* GaN (P63mc), (11-20) surface, from the bulk band edges: ML-r2SCAN ionization energy 6.04 eV
* CN2Y(01-12) surface (#166), from the bulk band edges: ML-HSE06 ionization energy 5.08 eV
* C3Sc4 (#220): ML-r2SCAN direction-averaged coefficient of linear thermal expansion (CLTE) at 300 K 8.9 ppm/°C
* TcMn6Os (P-6m2): ML-r2SCAN incompressibility 125 GPa
* Mg3TiInAsO8 (Pmm2): ML-r2SCAN+rVV10 modulus of rigidity (G) 48.3 GPa
* amorphous Ga30S5Se65: ML-HSE06 (remark: a learned potential made the glass) estimated band gap (tail states excluded) 2.11 eV
* GeHgNd (#186), single Hg ↔ Ge site swap, charge: 0: ML-r2SCAN ΔE for site exchange of a nearby atom pair 0.56 eV
* amorphous Sm0.7Zr0.3O1.2N0.3 on Ge: ML-r2SCAN with hybrid band edges (remark: a learned potential made the glass; this method failed a lab check; 4f levels left out) electron injection barrier 2.01 eV